Sn2TeS2 in Ama2 by ML-r2SCAN+rVV10 -> K0 26.6 GPa